| formula | symmetry | functional | remark | result |
|---|---|---|---|---|
| V3Ni4Pt2 | Immm, #71 | ML-DFT (r2SCAN) | - | plasma frequency 3.06 eV |
| W15S19 (0001) surface | P312, #149 | ML-RPBE | - | adsorption energy of H by RPBE -0.10 eV |
| Pd2Si(11-21) [P-62m]/Au(111) [Fm-3m] | - | ML-r2SCAN+rVV10 | this method failed a lab check | work of separation 2.47 J/m² |
| Na2ZrTe3 (10-1) surface | C2/m, #12 | ML-DFT (r2SCAN) | - | surface energy 0.27 J/m² |
| TaSn2–α-Ga2O3(11-20) interface | - | ML-r2SCAN with HSE06 band edges | this method failed a lab check | electron barrier 0.71 eV |
| Y20Cu15Ni3Pd2 | R-3m, #166 | ML-DFT (r2SCAN) | - | plasma frequency 3.67 eV |
| P(010) [Cmce]/Sc2S3(001) [Fddd] heterostructure | - | ML-r2SCAN+rVV10 with HSE06 band edges | - | valence offset (film less substrate) 1.03 eV |
| ZnGeP2(110) [I-42d]/K2Se(110) [Fm-3m] heterostructure | - | ML-r2SCAN+rVV10 with HSE06 band edges | - | valence offset (film less substrate) 1.34 eV |